According to ML-DFT-r2SCAN, the (001) face of BaNiCuGe (C2) has an electron work function of 1.8 eV. At the ML-DFT-HSE06 level, the (0001) face of SrBrAsO6 (P312) (from the bulk band edges) shows an IP of 5.3 eV.